Machine-learned estimates follow: all values approximate what the named method would give, and none is a calculation or measurement. Some random noise has been added.

Checked the ML-HSE06 binding energy (drop in energy from two distant neutral defects to one neutral pair) for Te occupying one O site paired with the Cr_i defect at nearest-neighbour distance in monoclinic HfO2 and got -0.04 eV.
Within ML-r2SCAN+rVV10, the impurity-modified work of separation for Ta(110) on rock salt-type MgO(110) with 1.00 ML of Mn between them (remark: this method failed a lab check: a work of adhesion's change between two substrates) comes to about 2.4 J/m2.
System: Ti at an interstitial site trapped by the vacancy-centred Bi2V cluster in germanium; functional: ML-HSE06; attachment energy (one extra neutral interstitial joining a neutral cluster, positive if bound): about 2.2 eV.
Next is the 1NN complex of interstitial Zn with a single Mo atom replacing Zr in monoclinic ZrO2, where ML-HSE06 puts the pair binding energy (energy of the isolated neutral defects minus that of the neutral pair) at 3.5 eV.
Using ML-r2SCAN, we find that the bulk-to-interface segregation energy for C on a host lattice site at the plane of contact between RhSi and Si(001) (remark: an idealized interface) is -0.96 eV.
